{"formula": "LaTe3", "sg": "Cmcm", "case": "(130) surface", "xc": "ML-r²SCAN+D3", "surface energy [J/m²]": 0.28}
{"formula": "cubic ErAs(100)/rhombohedral CdCN2(11-20) interface", "xc": "ML-r²SCAN+rVV10", "remark": "this method failed a lab check", "work of separation per unit area [J/m²]": 0.91}
{"formula": "orthorhombic CoVO4", "sg": "Pnma, no. 62", "xc": "ML-r²SCAN+U", "effective mass of holes [m_e]": 4.4}
{"formula": "RbNaMg2Hf4O10F2", "sg": "C2/m", "xc": "ML-PBEsol", "low-frequency dielectric constant": 12.0}
{"formula": "orthorhombic Sc5Ti4Se", "sg": "Immm, no. 71", "case": "(103) face", "xc": "ML-r²SCAN+rVV10", "surface energy [J/m²]": 1.44}
{"formula": "monoclinic Hf6Sc4Ni2Sn3Pd9", "sg": "Pm, no. 6", "xc": "ML-r2SCAN", "Drude plasma frequency [eV]": 2.36}
{"formula": "rhombohedral Sc2MgGeO6", "sg": "R-3, no. 148", "case": "(10-14) face", "xc": "ML-r2SCAN", "surface energy [J/m²]": 1.27}
{"formula": "rhombohedral CaSnIn2O6", "sg": "R3, no. 146", "xc": "ML-r2SCAN", "ΔHf [eV per atom]": -2.14}
{"formula": "monoclinic sodium yttrium oxide", "sg": "C2/c, no. 15", "case": "300 K", "xc": "ML-r2SCAN", "isotopically pure κph [W/(m·K)]": 5.5}
{"formula": "monoclinic Cs3Bi7Se12", "sg": "Cm, no. 8", "xc": "ML-r2SCAN", "average lattice thermal conductivity κL at 300 K without isotope scattering (Boltzmann transport equation, r2SCAN) [W/(m·K)]": 0.55}
{"formula": "a-(GeO2)0.699(MgO)0.226(Sc2O3)0.075", "xc": "ML-r2SCAN", "remark": "a learned potential made the glass", "form. energy [eV per atom]": -2.43}
{"formula": "ScTe3Se8", "sg": "C2/m", "xc": "ML-r²SCAN+rVV10", "predicted band gap [eV]": 0.00}
{"formula": "hexagonal Sc2Ru3Si", "sg": "P63/mmc, no. 194", "xc": "ML-r2SCAN", "modulus of rigidity [GPa]": 56}
{"formula": "ScRu/β-Ga2O3(100) metal-semiconductor junction", "xc": "ML-r2SCAN", "interfacial energy γ [J/m²]": -2.95}
{"formula": "interface between a-In0.6Mg0.4O1.3 and GaN", "xc": "ML-r²SCAN with hybrid band edges", "remark": "a learned potential made the glass; this method failed a lab check", "conduction band discontinuity ΔEc (positive if higher in In0.6Mg0.4O1.3) [eV]": -1.17}
{"formula": "amorphous La0.8Zr0.2O1.16N0.29 on GaN", "xc": "ML-r²SCAN with hybrid band edges", "remark": "a learned potential made the glass; this method failed a lab check", "conduction band discontinuity ΔEc (positive if higher in La0.8Zr0.2O1.16N0.29) [eV]": 1.14}
{"formula": "monoclinic AgMnAsS4", "sg": "P21/c, no. 14", "xc": "ML-r²SCAN and HSE06", "low-frequency dielectric constant": 11.8}
{"formula": "trigonal CaLu3BiSi3O13", "sg": "P-3, no. 147", "xc": "ML-HSE06", "predicted band gap [eV]": 5.32}
{"formula": "a-W0.9Ta0.1O1.44N", "xc": "ML-r²SCAN+rVV10", "remark": "a learned potential made the glass", "E [GPa]": 96}
{"formula": "Li6Ac3In3Se8S4", "sg": "P-1", "xc": "ML-HSE06", "predicted band gap [eV]": 3.03}
{"formula": "monoclinic Nb6C5(11-1) deposited on cubic HfO2(111)", "xc": "ML-r²SCAN+rVV10 with HSE06 band edges", "remark": "this method failed a lab check", "barrier height ΦBn [eV]": 1.39}
{"formula": "tetragonal Sc2Ir5SiB2", "sg": "P4/mbm, no. 127", "xc": "ML-r2SCAN", "modulus of rigidity [GPa]": 130}
{"formula": "Li3Cd2Zn2NbSe8", "sg": "P-4", "case": "(101) surface", "xc": "ML-r2SCAN", "surface energy [J/m²]": 0.37}
{"formula": "a-Si0.45La0.29Sc0.26O1.05N0.45", "xc": "ML-r2SCAN", "remark": "a learned potential made the glass", "predicted electronic band gap taking tail states into account [eV]": 3.17}